Estimated by a model fitted to DFT

| Formula | Method | Remark | Work of separation [J/m²] |
|---|---|---|---|
| CoPt(100)/Ni3Sn4(100) interface | surrogate r2SCAN+rVV10 | - | 3.6 |
| ZrSi2(021)/Pb2ZrTiO6(100) [perovskite (110)] interface | surrogate r2SCAN+rVV10 | this method failed a lab check: work of separation | 1.7 |
| Pm-3m Ca3PN(110) on P3221 SiO2(10-11) | surrogate r2SCAN+rVV10 | - | 2.44 |
| LaSb(100)/Ti5Te4(110) interface | surrogate r2SCAN+rVV10 | - | 0.62 |
| I4/m Ti5Te4(110) on P-3m1 Nd2O3(01-11) | surrogate r2SCAN+rVV10 | this method failed a lab check: work of separation | 1.26 |
| TiN(100)/ZrH2(101) interface | surrogate r2SCAN+rVV10 | - | 1.93 |
| Ti(0001)/GaSb(100) interface | surrogate r2SCAN+rVV10 | this method failed a lab check: work of separation | 2.79 |
| SrPd2(110)/MgPd(110) interface | surrogate r2SCAN+rVV10 | - | 2.33 |
| In(110)/SrBr2(100) interface | surrogate r2SCAN+rVV10 | this method failed a lab check: work of separation | 0.35 |
| HfB12(100)/4H SiC(11-20) interface | surrogate r2SCAN+rVV10 | this method failed a lab check: work of separation | 3.88 |
| Pnma Ca2Ge(001) on Cmc21 K2Se3(010) | surrogate r2SCAN+rVV10 | - | 1.46 |
| Im-3m W(100) on Fm-3m Al(100) | surrogate r2SCAN+rVV10 | - | 4.87 |
| Na3P(0001)/GaGeTe(0001) interface | surrogate r2SCAN+rVV10 | - | 0.33 |
| FeRh(100)/OsSi(100) interface | surrogate r2SCAN+rVV10 | this method failed a lab check: work of separation | 4.48 |
| SnO(001)/ZnAl2Se4(100) interface | surrogate r2SCAN+rVV10 | - | 0.24 |
| Ta(110) on VB(101) (CrB structure) | surrogate r2SCAN+rVV10 | this method has passed no lab check, and failed one on pairs that react | 5.08 |
| Cmmm BiTi8O7(010) on I41/amd Sn(110) | surrogate r2SCAN+rVV10 | - | 1.25 |
| Fm-3m HfO2(110) on Fm-3m PbF2(110) | surrogate r2SCAN+rVV10 | - | 1.24 |
| Pa-3 PtP2(110) on Pnma PbBi2S4(001) | surrogate r2SCAN+rVV10 | - | 1.27 |
| Fm-3m PtIn2(110) on Pm-3m YAg(110) | surrogate r2SCAN+rVV10 | - | 2.37 |
| Cu(111)/GeF2(011) interface | surrogate r2SCAN+rVV10 | this method failed a lab check: work of separation | 0.57 |
| R-3m CuInO2(11-20) on Pbca ZnAs(010) | surrogate r2SCAN+rVV10 | - | 1.04 |
| TiIr3(110)/ZrB12(100) interface | surrogate r2SCAN+rVV10 | - | 5.03 |
| Cmc21 K2S3(010) on Fm-3m SrTe(100) | surrogate r2SCAN+rVV10 | - | 0.38 |
| TiAl(101) on β-NaFeO2-structured LiGaO2(010) | surrogate r2SCAN+rVV10 | this method failed a lab check: a work of adhesion's change between two substrates | 2.32 |
| Pmn21 Te2SO7(010) on Pm-3m RbCaF3(100) | surrogate r2SCAN+rVV10 | - | 0.15 |
| Y2C3(100)/Co2FeAl(100) interface | surrogate r2SCAN+rVV10 | - | 3.46 |
| Pnma Ba3GeO(010) on Fm-3m TbN(100) | surrogate r2SCAN+rVV10 | - | 0.77 |
| F-43m InP(110) on Fm-3m Cs2PtCl6(110) | surrogate r2SCAN+rVV10 | - | 0.25 |
| BaNbO3(100)/TiSi2(010) (Fddd) interface | surrogate r2SCAN+rVV10 | - | 1.94 |
| Zn(0001)/PbSe(110) interface | surrogate r2SCAN+rVV10 | this method failed a lab check: work of separation | 0.74 |
| K2PdCl4(111)/AgBr(100) interface | surrogate r2SCAN+rVV10 | - | 0.34 |